Estimated by a model fitted to DFT

bixbyite In2O3, nearest-neighbour pair of Ga occupying one O site and a single F atom replacing O | ML-estimated HSE06 | binding energy in the neutral charge state 1.15 eV